Rough figures, taken from calculations and perturbed at random

When the In_Hf-Si_Hf pair in monoclinic HfO2 is calculated with approximate HSE06 (remark: some electrons of In_Hf–Si_Hf(-2) may be the host's own; some electrons of In_Hf–Si_Hf(-3) may be the host's own), the transition level above valence band (-2/-3) is 5.16 eV.